Machine-learning estimates, not calculations

CoPt(100) [P4/mmm] on a CdF2(110) [Fm-3m] substrate was studied in ML-predicted r2SCAN+rVV10 (remark: this method failed a lab check: work of separation), where its work of separation equals 1.7 J/m².
Within ML-predicted r2SCAN+rVV10, Mo2GaC(10-12) [P63/mmc] on a TaS2(0001) [P63/mmc] substrate is found to have a work of separation of 1.7 J/m².
P-3m1 Ge2Sb2Te5(0001) on Fm-3m ZrO2(110) was studied in ML-predicted r2SCAN+rVV10, where its work of separation equals 0.5 J/m².
Within ML-predicted r2SCAN+rVV10, Hf(10-10) [P63/mmc] on a BaMoO4(101) [I41/a] substrate (remark: this method failed a lab check: work of separation) is found to have a work of separation of 1.7 J/m².
Within ML-predicted r2SCAN+rVV10, LiTl(110) [Pm-3m] on a CuBS2(103) [I-42d] substrate (remark: this method failed a lab check: work of separation) is found to have a work of separation of 1 J/m².
Within ML-predicted r2SCAN+rVV10, Ti2InN(10-10) [P63/mmc] on a Nb2AlC(10-10) [P63/mmc] substrate is found to have a work of separation of 4.2 J/m².
WN(10-12) [P-6m2] on a GaSb(110) [F-43m] substrate was studied in ML-predicted r2SCAN+rVV10 (remark: this method failed a lab check: work of separation), where its work of separation equals 2.3 J/m².
Within ML-predicted r2SCAN+rVV10, MgI2(0001) [P-3m1] on an AlF3(01-12) [R-3c] substrate is found to have a work of separation of 0.2 J/m².
P63/mmc Ta3AlC2(0001) on Pn-3m Cu2O(111) was studied in ML-predicted r2SCAN+rVV10 (remark: this method failed a lab check: work of separation), where its work of separation equals 3.7 J/m².
FePd(101) [P4/mmm] on an IrSi(011) [Pnma] substrate was studied in ML-predicted r2SCAN+rVV10, where its work of separation equals 3.1 J/m².
Within ML-predicted r2SCAN+rVV10, MgS(100) [Fm-3m] on a Na2Te(111) [Fm-3m] substrate is found to have a work of separation of 0.3 J/m².
Within ML-predicted r2SCAN+rVV10, Pm-3n Nb3Ge(110) on Fm-3m InTe(110) is found to have a work of separation of 2.5 J/m².
Within ML-predicted r2SCAN+rVV10, TiPtGe(110) [F-43m] on a CdSiAs2(101) [I-42d] substrate is found to have a work of separation of 1.6 J/m².
Within ML-predicted r2SCAN+rVV10, CuTe(001) [Pmmn] on a W2B(001) [I4/mcm] substrate is found to have a work of separation of 2.3 J/m².
Within ML-predicted r2SCAN+rVV10, SrZn2P2(0001) [P-3m1] on a MoO3(100) [Pnma] substrate is found to have a work of separation of 0.6 J/m².
Ti(0001) [P63/mmc] on a MgAl2Se4(0001) [R-3m] substrate was studied in ML-predicted r2SCAN+rVV10 (remark: this method failed a lab check: work of separation), where its work of separation equals 0.9 J/m².
Within ML-predicted r2SCAN+rVV10, Te2SO7(010) [Pmn21] on a TaVO5(100) [Pnma] substrate is found to have a work of separation of 0.1 J/m².
YAg(100) [Pm-3m] on a LuIr2(110) [Fd-3m] substrate was studied in ML-predicted r2SCAN+rVV10, where its work of separation equals 4.5 J/m².
Within ML-predicted r2SCAN+rVV10, Pmn21 Cu2HgSiS4(010) on R-3m Ba3Nb2O8(01-12) is found to have a work of separation of 0.6 J/m².
Within ML-predicted r2SCAN+rVV10, Te2SO7(110) [Pmn21] on a Rb2S(111) [Fm-3m] substrate is found to have a work of separation of 0.4 J/m².
Fm-3m Cu(111) on Pm-3n Nb3Te(100) was studied in ML-predicted r2SCAN+rVV10, where its work of separation equals 3 J/m².
Within ML-predicted r2SCAN+rVV10, NaCl(100) [Fm-3m] on a Cu2CdGeTe4(001) [I-42m] substrate is found to have a work of separation of 0.2 J/m².
the Tl(0001)–WSi2(110) interface was studied in ML-predicted r2SCAN+rVV10 (remark: this method has passed no lab check, and failed one on pairs that react), where its work of separation equals 1.5 J/m².
Pt3Ge2(100) [Pnma] on a SnTe(111) [Fm-3m] substrate was studied in ML-predicted r2SCAN+rVV10 (remark: this method failed a lab check: work of separation), where its work of separation equals 1.3 J/m².
Within ML-predicted r2SCAN+rVV10, La2Zr2O7(110) [Fd-3m] on an YF3(101) [Pnma] substrate is found to have a work of separation of 0.7 J/m².
Within ML-predicted r2SCAN+rVV10, B13C2(0001) [R-3m] on a TiSb2(112) [I4/mcm] substrate is found to have a work of separation of 3 J/m².
Within ML-predicted r2SCAN+rVV10, Sr2B2O5(001) [P21/c] on a LiC(101) [Immm] substrate is found to have a work of separation of 0.9 J/m².
FeCo(110) [Pm-3m] on a BaAg5(0001) [P6/mmm] substrate was studied in ML-predicted r2SCAN+rVV10, where its work of separation equals 2.4 J/m².
Fd-3m NdPt2(110) on Pm-3m LaSn3(110) was studied in ML-predicted r2SCAN+rVV10, where its work of separation equals 2.6 J/m².
Within ML-predicted r2SCAN+rVV10, Ta(110) [Im-3m] on a PrSF(001) [P4/nmm] substrate (remark: this method failed a lab check: work of separation) is found to have a work of separation of 2.3 J/m².
YSi2(001) [I41/amd] on a PrSF(001) [P4/nmm] substrate was studied in ML-predicted r2SCAN+rVV10 (remark: this method failed a lab check: work of separation), where its work of separation equals 1 J/m².
PbTi3O7(001) [P21/m] on an YNbO4(22-1) [C2/c] substrate was studied in ML-predicted r2SCAN+rVV10, where its work of separation equals 1.2 J/m².